ML-HSE06 + spin-orbit coupling predicts that the InP/Ga0.375In0.625P interface grown on InAs(001) (remark: this method failed a lab check) has a valence-band edge of InP above that of In0.625Ga0.375P of -0.17 eV.

ML-r2SCAN gives GeIrO4 (I-4) a hole eff. mass of 5.8 m_e.

ML-r²SCAN+rVV10 with HSE06 band edges predicts that Pm-3m FeCo(110) on P-3m1 BaMg2Sb2(10-11) (remark: this method failed a lab check) has a barrier height ΦBn of 0.25 eV.

ML-DD-RSH-CAM gives Li_Mg in SrMgF4 (strontium magnesium fluoride) (Cmc21) (remark: further charges may be stable) a (0/1−) defect level above the top of the valence band of 3.86 eV.

ML-r²SCAN+rVV10 gives glassy Hf-P-Al-O (cation ratio Hf:P:Al = 42:35:23) (remark: a learned potential made the glass) a mass per unit volume of 5.27 g/cc.

ML-HSE06 gives glassy Sr-Ga-O (cation ratio Sr:Ga = 78:22) (remark: a learned potential made the glass) a predicted bandgap with tail states of 3.96 eV.

an ML model of a dielectric-dependent hybrid + spin-orbit coupling gives the PbGeO3/LaIn0.5Sc0.5O3 interface grown on LSAT(001) (remark: this method failed a lab check) a valence-band edge of PbGeO3 above that of LaSc0.5In0.5O3 of 0.73 eV.

ML-r²SCAN with HSE06's shift predicts that amorphous Sc31Pb30Ni25Al14 oxide (remark: a learned potential made the glass; this method failed a lab check) has a predicted Eg (Tauc) of 3.28 eV.

ML-r²SCAN+rVV10 predicts that the silver cadmium aluminum sulfide AgCd2AlS4 (I-4) has a me* of 0.219 m_e.

ML-r2SCAN gives Zn at infinite dilution in Te (tellurium) (Fd-3m) a solution enthalpy referenced to the pure solute element of -0.39 eV.

ML-r2SCAN predicts that the Zr-Co-Pb compound Zr5Co6Pb (Immm) has an E_form of -0.26 eV per atom.

ML-r²SCAN+rVV10 predicts that V_Te^0 in barium lithium telluride BaLi2Te2 (Pnma) (Te-rich conditions) has a defect formation energy of 4.19 eV.

ML-r²SCAN+rVV10 gives triclinic HfZrO4(101) [baddeleyite (-101)] with a PtP2(100) overlayer (remark: this method failed a lab check) a work of separation of 1.34 J m-2.

ML-r2SCAN gives a PdCoO2/AlGaN2(10-10) Schottky junction an interfacial energy γ of -0.88 J m-2.

ML-HSE06 gives glassy Si-Mg-O (cation ratio Si:Mg = 74:26) (remark: a learned potential made the glass) a predicted bandgap with tail states of 5.58 eV.

ML-r2SCAN gives Ir at infinite dilution in Zr (zirconium) (P6/mmm) a solution enthalpy referenced to the pure solute element of -0.76 eV.